Machine-learning estimates, not calculations

Q: What does surrogate HSE06 give for the F_P-V_In complex in zinc-blende InP?
A: The fixed-charge binding energy for F_P(+2) + v_In(-2) → F_P–v_In(0) is 2.58 eV.